Estimates, from a fitted model

Columns: ML-estimated longitudinal sound velocity [km/s]; ML-estimated bulk modulus [GPa]
K8Zn10.22Cu7.78Sb28, 3.32, 39.0
Cs2LaY3MoS10, 4.12, 39.3
K8Pd16.96Ni1.04Sb28, 3.42, 51
Li2MgGe, 5.7, 42.7
Nb2CoC, 6.4, 227
TlI3, 1.84, 10.3
SmCoSb (F-43m), 4.27, 94
NaBTe2, 2.79, 22.0